None of the values below was calculated or measured; each is a machine-learned estimate of what the named method would yield. Some random noise has been added.

Our ML-HSE06 hybrid DFT estimate of the overall cluster binding energy (all species neutral, positive when more stable than the fully separated parts) for a vacant site bordered by four B in substitutional positions in diamond-cubic Ge (Fd-3m) is 0.3 eV.
Checked the ML-HSE06 hybrid DFT binding energy (positive if they attract) (between neutral defects) for the N–Ti complex (N_i–Ti_Zr) in hafnium zirconate (HfZrO4) (Pc, an ordered alloy) and got 1.4 eV.
Next is Si on As's site next to interstitial Pd in zinc-blende AlAs (F-43m), where ML-HSE06 hybrid DFT puts the association energy for neutral defects (> 0 is attractive) at about 1.6 eV.
In the ML-HSE06 hybrid DFT description of the As-La pair (AsGe–LaGe) in α-germanium, the binding energy E_b for neutral pair from neutral constituents (> 0 is attractive) is 1.7 eV.
In ML-r²SCAN+rVV10, the work of separation (relaxed separated slabs minus the joined interface, per unit area, with the impurity on its preferred side) associated with CuAl2-structured ditantalum boride (101) coated with gold(001), with Cl impurities at 1.3e15 cm⁻² at the boundary (remark: this method has passed no lab check, and failed one on pairs that react) is 1.24 J m⁻².
Note that the ML-r2SCAN meta-GGA bulk-to-interface transfer energy (dopant energy at the best interface site minus that in the semiconductor) for substitutional Ga at the junction of Ni3Sn4 and silicon(001) (remark: an idealized interface) is about -0.9 eV.
As for Re on Si's site next to S on Ge's site in zinc-blende SiGe (F-43m, an ordered alloy), the association energy (energy cost of separating the pair) for neutral pair from neutral constituents with ML-HSE06 hybrid DFT comes out at 2.22 eV.
Density functional theory with ML-r2SCAN meta-GGA puts the interfacial segregation energy (energy at the preferred interface site, taking the semiconductor interior as zero) for the zirconium monogermanide/silicon(001) interface with an interstitial Li atom (remark: an idealized interface) at -1.3 eV.
Question: For the palladium(001)/rutile-structured tin dioxide (110) interface with 3.5e14 atoms/cm² of B (remark: not checked against measurements), what is the interfacial work of separation (both surfaces relaxed, impurity retained by the one that binds it more strongly) in ML-r2SCAN meta-GGA? Answer: 1.6 J m⁻².
In the case of one Zn atom in an interstitial position at the boundary between silicon(110) and a film of rhenium (remark: an idealized interface), the segregation energy per atom (most stable interface position minus a position inside the semiconductor) from ML-r2SCAN meta-GGA is -1.6 eV.
What does ML-HSE06 hybrid DFT give for the binding energy of the complex (neutral defects, energy cost of separating the pair) of the complex formed by an As atom occupying a Te lattice site and a Li atom occupying a Zn lattice site (As_Te–Li_Zn) in cubic ZnTe? -0.1 eV.
For substitutional Se in the interfacial region of dinickel silicide (Co2Si type)/SiGe(001) (remark: an idealized interface), ML-r2SCAN meta-GGA gives the interface segregation energy as about -1.6 eV.
